A fitted model's guesses for known or invented materials (not simulated directly)

With ML-DFT-HSE06, we obtain for Pb2CdPoO6 (P2_1/c) a double refraction of 0.08.